Ce9Cu4Ni4Ge2S25 [I-4m2]; ML-r²SCAN; unscreened Drude plasma frequency ħω_p 0.93 eV